Machine-learning estimates, not calculations

[ML-r2SCAN+rVV10] P63/mmc MnAs(10-10) on P42/mnm IrO2(101): work of separation = 2.01 J/m²
[ML-r2SCAN+rVV10] C2/m Nb6C5(11-1)/Fm-3m NiSi2(110): work of separation = 2.8 J/m²
[ML-r2SCAN+rVV10] Fm-3m ZrN(100)/Fm-3m InTe(110): work of separation = 1.34 J/m²
[ML-r2SCAN+rVV10] R32 Ni3Se2(11-20)/P-6m2 ZrTe(10-11): work of separation = 2.95 J/m²
[ML-r2SCAN+rVV10] P4/mmm NbRu(101)/Ima2 Ba2In2O5(100) (remark: this method failed a lab check: work of separation): work of separation = 3.09 J/m²
[ML-r2SCAN+rVV10] I4/mmm NbPd3(001)/P4/nmm CaHBr(001) (remark: this method failed a lab check: work of separation): work of separation = 0.79 J/m²
[ML-r2SCAN+rVV10] P-3m1 TiS2(0001)/P42/nmc ZrO2(101): work of separation = 0.34 J/m²
[ML-r2SCAN+rVV10] P63/mcm Hf5Ge3(10-10)/Fm-3m LaH2(110): work of separation = 1.89 J/m²
[ML-r2SCAN+rVV10] Fd-3m YNi2(111)/Pm-3m LaB6(111): work of separation = 2.5 J/m²
[ML-r2SCAN+rVV10] P6/mmm YGa2(10-11)/P6/mmm NbB2(10-11): work of separation = 2.2 J/m²
[ML-r2SCAN+rVV10] P4/mmm FePt(101)/P6/mmm TaB2(0001): work of separation = 5.02 J/m²
[ML-r2SCAN+rVV10] I4/mcm Hf2Ge(211) on P63/mmc MoTe2(0001) (remark: this method failed a lab check: work of separation): work of separation = 0.84 J/m²
[ML-r2SCAN+rVV10] I41md NbAs(001)/P-421m BaS3(001) (remark: this method failed a lab check: work of separation): work of separation = 3.13 J/m²
[ML-r2SCAN+rVV10] F-43m GaP(111)B/Fd-3m Ge(111): work of separation = 1.82 J/m²
[ML-r2SCAN+rVV10] P4/mmm NbRu(101)/I4/mmm Mn2Au(103): work of separation = 3.61 J/m²
[ML-r2SCAN+rVV10] Cmcm TaB(010)/Pm-3m HoTl(111): work of separation = 3.54 J/m²
[ML-r2SCAN+rVV10] P6/mmm ScB2(11-20) on P6/mmm SrAg5(10-10): work of separation = 2.5 J/m²
[ML-r2SCAN+rVV10] Ba(110) on Mo2N(101) (anti-anatase structure) (remark: this method has passed no lab check, and failed one on pairs that react): work of separation = 2.37 J/m²
[ML-r2SCAN+rVV10] Fd-3m LuRh2(100)/Fm-3m Xe(111) (remark: this method failed a lab check: work of separation): work of separation = 0.27 J/m²
[ML-r2SCAN+rVV10] Pm-3m BaMoO3(100)/Cmc21 BaMgF4(010) (remark: this method failed a lab check: work of separation): work of separation = 1.12 J/m²
[ML-r2SCAN+rVV10] P63/mmc Hf(0001)/Pm-3m NiAl(110): work of separation = 3.96 J/m²
[ML-r2SCAN+rVV10] P6/mmm ThIr5(10-10) on R-3m PtTe(0001): work of separation = 2.38 J/m²
[ML-r2SCAN+rVV10] I4/mmm SnF4(001)/I-42d CdSiAs2(101): work of separation = 0.36 J/m²
[ML-r2SCAN+rVV10] P42/mnm TiO2(101) on P63/mmc LiO(0001): work of separation = 0.54 J/m²
[ML-r2SCAN+rVV10] Fm-3m Ir(100) on F-43m AlP(100) (remark: this method failed a lab check: work of separation): work of separation = 4.54 J/m²
[ML-r2SCAN+rVV10] interface between Pt3Sn(111) and orthorhombic perovskite-type LaScO3(010) (remark: this method failed a lab check: a work of adhesion's change between two substrates): work of separation = 1.49 J/m²
[ML-r2SCAN+rVV10] P63/mmc Cr2AlC(10-10)/Pm-3m YZn(100): work of separation = 2.56 J/m²
[ML-r2SCAN+rVV10] P4/mmm CoPt(001) on Ia-3 Sc2O3(100) (remark: this method failed a lab check: work of separation): work of separation = 1.4 J/m²
[ML-r2SCAN+rVV10] I4/mmm Y2BiO2(103)/Pm-3m HoTl(110): work of separation = 1.45 J/m²
[ML-r2SCAN+rVV10] I4/m Ti5Se4(100) on Fd-3m YNi2(110): work of separation = 1.91 J/m²
[ML-r2SCAN+rVV10] P-62m Pd2Si(10-10) on P21/m TaSe3(001): work of separation = 1.15 J/m²
[ML-r2SCAN+rVV10] Cmcm Pd3Te2(021) on Fd-3m Mg2GeO4(111) (remark: this method failed a lab check: work of separation): work of separation = 1.26 J/m²